The numbers that follow are not calculations or measurements: all are machine-learned estimates of what the specified method would give. Some random noise has been added.

If you need the pairing energy (isolated neutral defects minus neutral pair, positive if bound) for P on the N sublattice as a nearest neighbour of substitutional Se on the N site in BN (F-43m), estimated HSE06 gives 1.09 eV.
In the case of a defect pair in rhombohedral LaAlO3 with substitutional Ca on the La site next to Sb at a site normally held by La, the pair binding energy (neutral charge states, negative if unbound) from estimated HSE06 is 4.1 eV.
In this work, the pair dissociation energy (energy needed to split the neutral pair into isolated neutral defects) for Co on the Be sublattice and interstitial Ag in adjacent positions in the BeO (P63mc) lattice at the estimated HSE06 level is 1.17 eV.
For the nearest-neighbour pair of Si on the Zn sublattice and the Cu-on-Zn substitution in wurtzite ZnO, estimated HSE06 gives the pair binding energy (energy of the isolated neutral defects minus that of the neutral pair) as 2.34 eV.
Entry for Te occupying one O site next to interstitial O in SiO2 (P3221): estimated HSE06 pair binding energy (energy of the isolated neutral defects minus that of the neutral pair) = about 2.06 eV.
Turning to the nearest-neighbour configuration of the C_S substitutional defect and the Ru_W substitutional defect in monolayer WS2, the estimated HSE06 pair binding energy (energy of the isolated neutral defects minus that of the neutral pair) amounts to 1.21 eV.
According to estimated HSE06, the defect binding energy (pair and separate parts all uncharged, positive means bound) for a defect pair in Ga2O3 with As substituting for O next to Zn on the Ga sublattice equals 1.0 eV.
The defect-pair binding energy (all species neutral, positive for attraction) that estimated HSE06 assigns to the nearest-neighbour pair of one As atom in place of a host Mo atom and the As-on-Mo substitution in monolayer MoTe2 is 1.3 eV.
In the estimated HSE06 description of an interstitial Au atom next to an interstitial Ta atom in SnO, the binding energy (neutral pair relative to its separate neutral parts, positive if bound) is about 0.6 eV.
The estimated HSE06 value of the complex binding energy (sum of the two neutral formation energies minus that of the neutral pair) for the first-neighbour pair formed by substitutional C on the Ge site and one N atom in an interstitial position in GeO2 (P42/mnm) is 2.8 eV.
Estimated HSE06 binding energy (cost of moving the two defects far apart, all species neutral) for Sb substituting for Ga and the C-on-Ga substitution in adjacent positions in the GaP lattice: about 0.7 eV.
For the pair binding energy of Mg on the B sublattice as a nearest neighbour of Zr substituting for B in cubic BN (remark: all defects neutral), estimated HSE06 yields about 3.98 eV.
